Machine-learning estimates, not calculations

estimated r2SCAN+rVV10 run on I4/mcm Hf2Ge(112) on R-3m CaCN2(01-12) (remark: this method failed a lab check: work of separation) finished: W_sep = 1.44 J/m2
estimated r2SCAN+rVV10 run on Mg(0001) (P6₃/mmc)/In₂Si₂O₇(110) (C2/m) (remark: this method failed a lab check: work of separation) finished: W_sep = 1.85 J/m2
estimated r2SCAN+rVV10 run on OsSb₂(010) (Pnnm)/MoSe₂(0001) (P6₃/mmc) finished: W_sep = 0.34 J/m2
estimated r2SCAN+rVV10 run on Pt₂Si(112) (I4/mmm)/AlInAs₂(001) (P4̄m2) [zincblende (100)] (remark: this method failed a lab check: work of separation) finished: W_sep = 1.41 J/m2
estimated r2SCAN+rVV10 run on Nb₃S₄(101̄0) (P6₃/m)/Ta₂N(0001) (P3̄1m) finished: W_sep = 2.84 J/m2
estimated r2SCAN+rVV10 run on Ta₅Si₃(110) (I4/mcm)/Mo₅Ge₃(110) (I4/mcm) finished: W_sep = 5.49 J/m2
estimated r2SCAN+rVV10 run on P-6m2 ZrTe(10-10) on Pnma LaCrO3(001) (remark: this method failed a lab check: work of separation) finished: W_sep = 0.67 J/m2
estimated r2SCAN+rVV10 run on Pm-3m TiRu(111) on P63/mmc TlInS2(10-10) (remark: this method failed a lab check: work of separation) finished: W_sep = 2.5 J/m2
estimated r2SCAN+rVV10 run on ZnSiAs₂(110) (I4̄2d)/ZrSe₂(0001) (P3̄m1) finished: W_sep = 0.22 J/m2
estimated r2SCAN+rVV10 run on ThIr₅(0001) (P6/mmm)/Hf(0001) (P6₃/mmc) finished: W_sep = 7.05 J/m2
estimated r2SCAN+rVV10 run on Pm-3m ErMg(100) on Pnma SrRuO3(010) finished: W_sep = 5.31 J/m2
estimated r2SCAN+rVV10 run on TiTc(110) (Pm3̄m)/Ca₂Al₂O₅(010) (Ima2) (remark: this method failed a lab check: work of separation) finished: W_sep = 2.01 J/m2
estimated r2SCAN+rVV10 run on P21/c MoO2(10-1) on P6222 TaGe2(10-11) finished: W_sep = 1.62 J/m2
estimated r2SCAN+rVV10 run on Pt₃Si(111̄) (C2/m)/LaGaO₃(110) (Pnma) (remark: this method failed a lab check: work of separation) finished: W_sep = 1.47 J/m2
estimated r2SCAN+rVV10 run on Zn(0001) on VB(101) (CrB structure) (remark: this method has passed no lab check, and failed one on pairs that react) finished: W_sep = 2.81 J/m2
estimated r2SCAN+rVV10 run on CuAu(101) on Sc-ended ScB2(0001) (aluminium diboride structure) (remark: this method has passed no lab check, and failed one on pairs that react) finished: W_sep = 3.44 J/m2